| Crystal | Space group | Case | Method | Remark | Result |
|---|---|---|---|---|---|
| AlOCl | Pmmn | (001) surface | ML-r²SCAN | - | surface energy γ 0.04 J/m² |
| MnSnAs2Br2Cl2 | #166 | (0001) face | ML-r²SCAN+rVV10 | - | surface energy γ 0.11 J/m² |
| MgZn3Se4 | #31 | Se_i | ML-HSE06 | further charges may be stable | ε(+1/0) − Ev 0.39 eV |
| LiTl4SiS4 | #50 | neutral V_S, sulfur chemical potential at its upper limit | ML-r²SCAN | - | E_form 2.13 eV |
| HfZr5N5 | #12 | - | ML-r²SCAN | - | electron-phonon resistivity at 300 K 39.6 uOhm cm |
| trigonal SrZn2P2(0001) on an orthorhombic AlGaN2(010) [wurtzite (10-10)] substrate | - | - | ML-r²SCAN+rVV10 with HSE06 band edges | - | valence band discontinuity ΔEv (positive if higher in the film) 1.77 eV |
| Pb0.5Sr0.5HfO3/SrZrO3 heterostructure (substrate: NdScO3(001)) | - | - | an ML model of a dielectric-dependent hybrid + spin-orbit coupling | this method failed a lab check | conduction band discontinuity ΔEc (positive if higher in the second layer) 0.50 eV |
| TlNi2Te3 | #164 | - | ML-r²SCAN+D4 | - | formation energy -0.24 eV/atom |
| Y3VSb4 | Pm-3m | - | ML-r²SCAN | - | electron-phonon resistivity at 300 K 52 uOhm cm |
| Ga3InP4 | P-43m | interstitial Ga, in the growth that favours it most | ML-r²SCAN with HSE06 band edges | further charges may be stable | defect formation energy E^f for a mid-gap Fermi level 3.31 eV |
| LaOs2/CdTe(110) Schottky contact | - | - | ML-r²SCAN with HSE06 band edges | this method failed a lab check | electron injection barrier -0.21 eV |
| Ba3Sc6Ga2Pd2 | Cmcm | - | ML-r²SCAN | - | predicted E_gap 0.00 eV |
| amorphous Ga2O3-SiO2 (molar ratio 92.3:7.7) | - | - | ML-r²SCAN+rVV10 | a learned potential made the glass | modulus of elasticity 114 GPa |
| R-3m RbErS2(10-14) on F-43m GaAs(111)B | - | - | ML-r²SCAN+rVV10 with HSE06 band edges | 4f levels left out | valence band discontinuity ΔEv (positive if higher in the film) -1.68 eV |
| Sr4Cu2N | #139 | - | ML-r²SCAN | - | formation energy -0.20 eV/atom |
| Y3Ir2Pd | #65 | - | ML-r²SCAN | - | ħω_p 4.85 eV |